Approximate values: calculated results with some random noise added.

Based on approximate r2SCAN, the migration barrier (within the (0 0 1) plane) for diffusion of Ti-site Zn via Ti vacancies in Ti (P6_3/mmc, hcp) is estimated at 0.3 eV.
In the approximate r2SCAN description of AlAs on (001) GaAs with O substitution for As at the interface (1.56×10¹⁴ per cm²) (remark: a nearly equal site gives another shift), the shift of the band offsets (AlAs less GaAs) is about 0.01 eV.
Modelling Sc_Al or Sc_Ga at the AlAs/GaAs(001) interface (0.78×10¹⁴ per cm²) with approximate r2SCAN, one finds that the segregation energy (from the interior of GaAs) is -0.16 eV.
The approximate PBE0 transition level above valence band (0/-1) for the In_Hf–Ta_Hf pair in monoclinic HfO2 is about 5.44 eV.
Estimated transition level above valence band (+4/+1) for the N_O–Y_Zr pair in zircon-type ZrSiO4 (remark: N_O–Y_Zr(+4) may not be converged; the host may rearrange around N_O–Y_Zr(+1); the host may rearrange around N_O–Y_Zr(+4)) (approximate HSE06): 1.26 eV.
Evaluating the metastable transition level below conduction band (0/-1) for interstitial N next to interstitial O in 4H-SiC (P63mc) (remark: N_i–O_i can rearrange into a lower defect) with approximate HSE06 gives about 2.1 eV.
Question: For the F_O–Ge_Zr pair in baddeleyite (ZrO2), what is the metastable transition level below conduction band (+1/0) in approximate HSE06? Answer: 1.41 eV.
